amorphous La30Ni27Nb24Bi19 oxide | ML-r²SCAN+rVV10 (remark: a learned potential made the glass) | Young's modulus 73 GPa
In$_{0.4375}$Al$_{0.5}$Ga$_{0.0625}$As/Al$_{0.25}$Ga$_{0.75}$As heterojunction on GaSb(001) | ML-HSE06 + SOC (remark: this method failed a lab check) | hole barrier from the first layer into the second -0.3 eV
In0.3125Ga0.6875P0.4375Sb0.5625/CdS0.5625Se0.4375 on InP(001) | ML-HSE06 + SOC (remark: this method failed a lab check) | electron barrier from the first layer into the second -0.6 eV
KNbO$_3$/PbZrO$_3$ heterojunction on Ba$_{0.5}$Pb$_{0.5}$TiO$_3$(001) | an ML model of a dielectric-dependent hybrid + SOC (remark: this method failed a lab check) | hole barrier from the first layer into the second -0.8 eV